Estimates for ideal, clean interfaces

When P6/mmm YCo5(11-21) on P63mc CdS(10-10) is calculated with ML-predicted r2SCAN+rVV10 (remark: this method failed a lab check: work of separation), the ideal work of separation is 1.8 J/m2.